- Nb$_5$Al$_2$C$_3$ (niobium aluminum carbide) [R$\bar{3}$m, No. 166]: ML-r²SCAN Im ε$_{inter}$ at ħω = 5 eV 11.5